Machine-learning estimates, not calculations

1. Cu3Au(111) on Ti2N(110) (anti-rutile structure): ML-predicted r2SCAN+rVV10 (remark: this method has passed no lab check, and failed one on pairs that react) work of separation (WoS) 3.2 J m⁻²
2. CoAl(110) on top of NbO(110) (niobium monoxide type): ML-predicted r2SCAN+rVV10 (remark: this method has passed no lab check, and failed one on pairs that react) work of separation (WoS) 2.9 J m⁻²
3. VB2(10-11) on a Bi2Te2Se(0001) substrate: ML-predicted r2SCAN+rVV10 (remark: this method failed a lab check: work of separation) work of interfacial separation 0.5 J m⁻²
4. TaN(10-11) [P-62m] on a KYS2(10-14) substrate: ML-predicted r2SCAN+rVV10 (remark: this method failed a lab check: work of separation) work of interfacial separation 1 J m⁻²
5. Pm-3n Nb3Sn(100) on C2/m AlNbO4(20-1): ML-predicted r2SCAN+rVV10 (remark: this method failed a lab check: work of separation) work of interfacial separation 1.2 J m⁻²
6. cubic TaN(100) on a CuS(0001) substrate: ML-predicted r2SCAN+rVV10 work of interfacial separation 2.3 J m⁻²
7. CoSi(111) on a hexagonal GaN(10-10) substrate: ML-predicted r2SCAN+rVV10 (remark: this method failed a lab check: work of separation) work of interfacial separation 2.7 J m⁻²
8. P42/nmc Nb4O5(100) on Pm-3m ThTe(110): ML-predicted r2SCAN+rVV10 work of interfacial separation 2.7 J m⁻²
9. Fd-3m LaRh2(100) on P4/mmm BaNb4O6(100): ML-predicted r2SCAN+rVV10 work of interfacial separation 2.8 J m⁻²
10. LaRh2(111) on a hexagonal GaN(10-10) substrate: ML-predicted r2SCAN+rVV10 (remark: this method failed a lab check: work of separation) work of interfacial separation 2.3 J m⁻²
11. YAg(100) on an YPt3(100) substrate: ML-predicted r2SCAN+rVV10 work of interfacial separation 4.7 J m⁻²
12. Mo3Ga(110) on a Ca2SiO4(100) substrate: ML-predicted r2SCAN+rVV10 (remark: this method failed a lab check: work of separation) work of interfacial separation 1.9 J m⁻²
13. R-3m LiPb(11-20) on P-4m2 CdZnTe2(100) [zincblende (110)]: ML-predicted r2SCAN+rVV10 (remark: this method failed a lab check: work of separation) work of interfacial separation 0.6 J m⁻²
14. InGaN2(110) [wurtzite (10-10)] on a RbLuO2(10-14) substrate: ML-predicted r2SCAN+rVV10 work of interfacial separation 1 J m⁻²
15. Gd3NbO7(010) on a Ba4As2O(001) substrate: ML-predicted r2SCAN+rVV10 work of interfacial separation 0.8 J m⁻²
16. P-31m InSiTe3(0001) on I-42d SiO2(110): ML-predicted r2SCAN+rVV10 work of interfacial separation 0.6 J m⁻²
17. PbBrF(001) on a Ca4As2O(001) substrate: ML-predicted r2SCAN+rVV10 work of interfacial separation 0.3 J m⁻²
18. Cd(0001) on an In(101) substrate: ML-predicted r2SCAN+rVV10 work of interfacial separation 0.9 J m⁻²
19. P63/mmc WSe2(0001) on Pnma SrZrO3(101): ML-predicted r2SCAN+rVV10 work of interfacial separation 0.5 J m⁻²
20. P21/m Ir4Si5(10-1) on Pm-3m Sc3InN(111): ML-predicted r2SCAN+rVV10 work of interfacial separation 3.3 J m⁻²
21. Pca21 ZrO2(100) on R-3m BaSiF6(10-10): ML-predicted r2SCAN+rVV10 work of interfacial separation 0.8 J m⁻²
22. hexagonal CdS(10-10) on a SrSi6N8(010) substrate: ML-predicted r2SCAN+rVV10 work of interfacial separation 0.8 J m⁻²
23. TaTe4(100) on a Ti3AlC(100) substrate: ML-predicted r2SCAN+rVV10 work of interfacial separation 1.5 J m⁻²
24. Ir(111) on HfSiO4(100) (zircon structure): ML-predicted r2SCAN+rVV10 (remark: this method failed a lab check: a work of adhesion's change between two substrates) work of separation (WoS) 1.4 J m⁻²